Estimated by a model fitted to DFT

Calculations on cubic Cu3NbS4(100)/tetragonal Ga2AsP(001) [zincblende (100)] with estimated r2SCAN+rVV10 yield a work per unit area to separate the interface into two free surfaces of 1.08 J/m^2.
With estimated r2SCAN+rVV10, we obtain for orthorhombic BaPd(010)/hexagonal SrAgP(0001) (remark: this method failed a lab check: work of separation) a work per unit area to separate the interface into two free surfaces of 1.03 J/m^2.
Calculations on tetragonal AlInP2(100) [zincblende (110)]/antiferroelectric PbZrO3(001) with estimated r2SCAN+rVV10 yield a work per unit area to separate the interface into two free surfaces of 1.24 J/m^2.
Calculations on P63/mmc Cd(0001) on Pnma PtSi(011) with estimated r2SCAN+rVV10 yield a work per unit area to separate the interface into two free surfaces of 1.5 J/m^2.
Calculations on cubic Ir(100)/trigonal La2O3(0001) with estimated r2SCAN+rVV10 (remark: this method failed a lab check: work of separation) yield a work per unit area to separate the interface into two free surfaces of 1.7 J/m^2.
With estimated r2SCAN+rVV10, we obtain for orthorhombic BaZnF4(010)/tetragonal BaTiO3(110) a work per unit area to separate the interface into two free surfaces of 0.99 J/m^2.
Calculations on tetragonal MgF2(100)/rhombohedral LaAlO3(11-20) with estimated r2SCAN+rVV10 yield a work per unit area to separate the interface into two free surfaces of 1.73 J/m^2.
Calculations on tetragonal Mo2N(001)/cubic AgBr(100) with estimated r2SCAN+rVV10 (remark: this method failed a lab check: work of separation) yield a work per unit area to separate the interface into two free surfaces of 1.36 J/m^2.
Calculations on K2NiF4-type Ba2ZrS4(001)/SiO2(110) (I-42d) with estimated r2SCAN+rVV10 yield a work per unit area to separate the interface into two free surfaces of 1.83 J/m^2.
With estimated r2SCAN+rVV10, we obtain for Ga(010) on GeO2(110) (rutile structure) (remark: this method failed a lab check: a work of adhesion's change between two substrates) a reversible work per unit area to separate the interface into two free surfaces of 1.51 J/m^2.
Calculations on rhombohedral NiS(02-21)/tetragonal HfSiS(001) with estimated r2SCAN+rVV10 yield a work per unit area to separate the interface into two free surfaces of 0.73 J/m^2.
Calculations on tetragonal TiH2(101)/rhombohedral IrF3(01-12) with estimated r2SCAN+rVV10 (remark: this method failed a lab check: work of separation) yield a work per unit area to separate the interface into two free surfaces of 2.26 J/m^2.
Calculations on cubic Ca(100)/cubic ZnS(100) with estimated r2SCAN+rVV10 (remark: this method failed a lab check: work of separation) yield a work per unit area to separate the interface into two free surfaces of 2.67 J/m^2.
With estimated r2SCAN+rVV10, we obtain for P4/mmm FePt(001) on I-42m Cu2CdGeTe4(001) (remark: this method failed a lab check: work of separation) a work per unit area to separate the interface into two free surfaces of 2.5 J/m^2.
With estimated r2SCAN+rVV10, we obtain for rhombohedral NaInSe2(10-14)/cubic BaSnO3(100) a work per unit area to separate the interface into two free surfaces of 1.28 J/m^2.
With estimated r2SCAN+rVV10, we obtain for cementite-type Cr3C(011)/cubic GeTe(100) (remark: this method failed a lab check: work of separation) a work per unit area to separate the interface into two free surfaces of 3.03 J/m^2.